Q: What does ML-r²SCAN give for rhombohedral Hf<sub>7</sub>TiSb<sub>40</sub>Pt<sub>8</sub> (R3m)?
A: The plasma energy ħω_p is 1.72 eV.

Task: estimate the ML-r²SCAN result for monoclinic Tb<sub>4</sub>Ge<sub>4</sub>IrPd<sub>3</sub> (P2/m).
Answer: plasma energy ħω_p 3.09 eV

Task: estimate the ML-r²SCAN result for Zr2Mn3Pt15 (R-3m).
Answer: plasma energy ħω_p 3.25 eV

Q: What does ML-r²SCAN give for rhombohedral SrAlIn<sub>6</sub> (R3)?
A: The plasma energy ħω_p is 4.66 eV.

Task: estimate the ML-r²SCAN result for hexagonal Tc<sub>3</sub>MnRu<sub>3</sub>B<sub>3</sub> (P6<sub>3</sub>mc).
Answer: plasma energy ħω_p 2.06 eV

Task: estimate the ML-r²SCAN result for orthorhombic Sc<sub>8</sub>Sn<sub>2</sub>Ga<sub>3</sub> (Cmmm).
Answer: plasma energy ħω_p 1.64 eV

Task: estimate the ML-r²SCAN result for orthorhombic Sr<sub>3</sub>Zn<sub>4</sub>P<sub>4</sub> (Immm).
Answer: plasma energy ħω_p 2.24 eV

Q: What does ML-r²SCAN give for RhRuSi (Pnma)?
A: The plasma energy ħω_p is 3.38 eV.

Task: estimate the ML-r²SCAN result for orthorhombic PaGa<sub>2</sub>NiIr<sub>2</sub>Zn<sub>3</sub> (Amm2).
Answer: plasma energy ħω_p 3.38 eV

Q: What does ML-r²SCAN+rVV10 give for Ta7BiP (Pmmn)?
A: The plasma energy ħω_p is 2.93 eV.

Q: What does ML-r²SCAN give for cubic Sc<sub>3</sub>Al<sub>3</sub>Zn<sub>2</sub>Cu<sub>2</sub>Re (F-43m)?
A: The plasma energy ħω_p is 2.43 eV.

Task: estimate the ML-r²SCAN, from the Fermi surface result for trigonal HfTaCo<sub>3</sub>Sc (P-31c).
Answer: mean free-carrier plasma frequency ω<sub>pl</sub> 3.12 eV